Calculated results with some random noise added

wurtzite GaN, pair made of Li on the Ga site and Mg on the Ga site by approximate hybrid DFT (HSE06) -> binding energy (EF = Ev + Eg/2, > 0 is attractive) -0.58 eV
HfO2 [Pca21], pair made of Si on the Hf site and Sr on the Hf site by approximate hybrid DFT (HSE06) (remark: the host may rearrange around Si_Hf–Sr_Hf(0)) -> binding energy (Si_{Hf}^{0} + Sr_{Hf}^{0} → (Si_{Hf}-Sr_{Hf})^{0}, > 0 is attractive) 1.22 eV